GaAsO4 [P3121, trigonal], Si-for-Ga substitution by ML-r²SCAN with HSE06 band edges (remark: further charges may be stable) → ε(+1/0) − E_v 4.9 eV
Cu2ZrAl3 [R-3m], (11-23) surface by ML-r²SCAN → specific surface energy 1.7 J/m²
MgMoTeO6 [P21212], Tm on Te's site by ML-r²SCAN+rVV10 with HSE06 band edges (remark: further charges may be stable; 4f levels left out) → ε(0/-1) − E_v 1.5 eV
PdRbPS4 [P42/mnm, tetragonal] by ML-r²SCAN and r²SCAN+rVV10 → optical dielectric constant 4.0
Pnma YAlO3(100) on P21/m ZrTe3(001) by ML-r²SCAN+rVV10 (remark: this method failed a lab check) → work of separation per unit area 0.4 J/m²
Ir(111) on NaTaO3(001) (orthorhombic perovskite structure) by ML-r²SCAN+rVV10 with HSE06 band edges → n-type SBH 0.8 eV
CoCu2O3(001) [Pmmn, orthorhombic], from the bulk band edges by ML-r²SCAN+U → ionization potential (IP) 4.3 eV
Cmcm BaPdS2(110) on P4/nmm BaHI(001) by ML-r²SCAN+rVV10 with HSE06 band edges → valence band offset (film relative to the substrate) 1.6 eV
crystalline Nb3AlN4/amorphous Al2O3, interfacial oxygen 7 nm⁻² by ML-r²SCAN (remark: a learned potential made the glass) → work of adhesion W_ad for rigid separation 4.1 J/m²
In0.8125Ga0.1875As0.75P0.25/In0.6875Al0.3125As (substrate: InP(110)) by ML-HSE06+SOC (remark: this method failed a lab check) → valence band offset (first layer relative to the second layer) 0.1 eV
Cs2VO(P2O7) [Pnma] by ML-r²SCAN+U → bulk modulus B 33 GPa
Ag0.39Ge0.04Te0.57 glass by ML-r²SCAN with HSE06's shift (remark: a learned potential made the glass; this method failed a lab check) → estimated optical gap E_opt from Tauc extrapolation 0.6 eV